Estimates for ideal, clean interfaces

Crystal	Functional	Remark	Work of separation [J/m²]
hexagonal Ta3AlC2(0001) on top of cubic MgRh2O4(111)	surrogate r²SCAN+rVV10	this method failed a lab check: work of separation	4
cubic PrPt2(110) on top of rhombohedral InF3(01-12)	surrogate r²SCAN+rVV10	this method failed a lab check: work of separation	2.7
cubic Ag(100) on top of cubic ScPdSb(110)	surrogate r²SCAN+rVV10	this method failed a lab check: work of separation	1.8
hexagonal Ni3N(0001) on top of cubic Co(100)	surrogate r²SCAN+rVV10	-	4.3